# Learned estimates of DFT results for real and hypothetical materials (not first-principles results)

Task: estimate the ML-r2SCAN result for SrPt2AlAu (P21/m).
Answer: minimum plasma frequency 3.47 eV

Task: estimate the ML-r2SCAN result for Pd3CoZrCa (P-1).
Answer: minimum plasma frequency 2.28 eV